Formula, Symmetry, Theory, Phonon free energy F_ph(200 K) [meV atom⁻¹]
Sb12S5O32, Pmc21, ML-r²SCAN+rVV10, 59
Ni2MnHfO6, R3, ML-r²SCAN+U, 60
Cu2CaGaSe4, I-4, ML-DFT-r2SCAN, -4
LaVO3, P21/m, ML-r²SCAN+U, 49
Ag2PdO2, P-1, ML-DFT-r2SCAN, 20
Ga8As7N, F-43m, ML-DFT-r2SCAN, 15
Ca2MgN2, I4/mmm, ML-DFT-r2SCAN, 47
LiSnSe2, Cm, ML-r²SCAN+rVV10, -3
Mg2Sn2SbP3, C2, ML-DFT-r2SCAN, 16
Rb2TiO3, Pnma, ML-DFT-r2SCAN, 29
Sr2MnSi2O7 melilite, -, ML-r²SCAN+U, 64
In2Ti3S8, C2/m, ML-r²SCAN+rVV10, 20
RbClO3, Cmcm, ML-DFT-r2SCAN, 41
LiSc4Ti2Ag3S12, P-31m, ML-DFT-r2SCAN, 17
BaIn2O4, Cmcm, ML-DFT-r2SCAN, 36
YCrS3, Pnma, ML-DFT-r2SCAN, 26
Sr4MgF10, I4/m, ML-r²SCAN+U, 27
MnCo3O5, Cmcm, ML-r²SCAN+U, 58
HgAl4Sb4S, R3m, ML-r²SCAN+rVV10, 8
AgAuSc2Te4, P3m1, ML-r²SCAN+rVV10, -18
BaAlGeH, P3m1, ML-DFT-r2SCAN, 50
Sr3B6O11F2, P21, ML-DFT-r2SCAN, 97
MgTiO3, P-1, ML-DFT-r2SCAN, 68
CsW3Br3Cl4, P-31c, ML-r²SCAN+U+rVV10, -2